Machine-learning estimates for possibly hypothetical materials:

## SrNiGa2 (Pnma)
ML-DFT (r2SCAN) results
volume-normalised absorption cross-section of a small spherical particle in water over 700–1350 nm: 5.97 μm²/μm³

## Sr6LaIn7Ga2Ir3 (P63/mmc)
ML-DFT (r2SCAN) results
cohesive energy: 3.61 eV atom⁻¹